# Learned estimates of DFT results for known or invented materials

ML-r²SCAN run on monoclinic KVO₂(SeO₄)·3H₂O (P2₁, monoclinic) finished: shear modulus μ = 16.4 GPa